Neural-network predictions for known or invented materials (not first-principles results):

SrBaMgCl6 (P-31c)
functional: ML-r2SCAN+rVV10
mean electron mass: 0.47 electron masses

Y2MgMoO6 (Pmmn)
functional: ML-r2SCAN+U
mean electron mass: 4.5 electron masses